Learned estimates of DFT results (not first-principles results).

ML-r²SCAN run on Sr₃ZrSe₅ [Pmma], T/K = 300 finished: lattice thermal diffusivity (D_lat) = 1.0 mm²/s
ML-r2SCAN+U run on LaNdZr₂O₇ [Imma], T/K = 300 finished: lattice thermal diffusivity (D_lat) = 0.7 mm²/s
ML-r²SCAN run on Zn₃₂Ta₁₅AsO₇₂ [P3], T/K = 300 finished: lattice thermal diffusivity (D_lat) = 0.7 mm²/s
ML-r2SCAN+rVV10 run on Li₂BeSnSe₄ [I4̄2m], T/K = 300 finished: lattice thermal diffusivity (D_lat) = 6 mm²/s
ML-r2SCAN+rVV10 run on CuPbO₃ [Pmma], T/K = 300 finished: lattice thermal diffusivity (D_lat) = 2.3 mm²/s
ML-r²SCAN run on AgCrTiS₄ [P2/m], T/K = 300 finished: lattice thermal diffusivity (D_lat) = 0.8 mm²/s
ML-r2SCAN+rVV10 run on TlCrP₂Se₇ [P2], T/K = 300 finished: lattice thermal diffusivity (D_lat) = 0.32 mm²/s
ML-r²SCAN run on Sr₃Ho₂Cu₂PtO₁₀ [C2/m], T/K = 300 finished: lattice thermal diffusivity (D_lat) = 1.4 mm²/s
ML-r²SCAN run on double perovskite Sr₂TmSbO₆, T/K = 300 finished: lattice thermal diffusivity (D_lat) = 1.5 mm²/s
ML-r2SCAN+U run on La₃ScCr₄O₁₂ [P2/c], T/K = 300 finished: lattice thermal diffusivity (D_lat) = 2.0 mm²/s
ML-r2SCAN+U run on MnNbAsO₆ [Cm], T/K = 300 finished: lattice thermal diffusivity (D_lat) = 1.7 mm²/s
ML-r²SCAN run on Li4GeS4 [P-421c], at 300 K finished: lattice thermal diffusivity (D_lat) = 1.4 mm²/s